Calculated results with some random noise added

compound & symmetry & system & method & complex binding energy, Cl_Te(+1) + Cl_Te(+1) → Cl_Te–Cl_Te(+2) [eV] \\
\hline
ZnTe & F-43m & Cl occupying one Te site immediately neighbouring Cl at a site normally held by Te & approximate HSE06 & -0.05 \\